# Estimates from a network trained on simulations for known or invented materials (not calculations)

| Crystal | Symmetry | Theory | Interband ε2 (1 eV) |
|---|---|---|---|
| Ti3SiP | P4/mbm | ML-r²SCAN | 35 |
| FeNiAg6 | P4/mmm | ML-r²SCAN | 32 |
| Ta3NbIn4B4S12 | Pm | ML-r²SCAN | 6 |
| Rh3Cd2P | P4132 | ML-r²SCAN | 34 |
| LaYIr6 | P4/mmm | ML-r²SCAN | 55 |
| Sr3In2Ge3 | Cmcm | ML-r²SCAN | 17 |
| Hf3Nb4Te2Ir3 | Ama2 | ML-r²SCAN | 35 |
| ScVW | I4/mmm | ML-r²SCAN | 40 |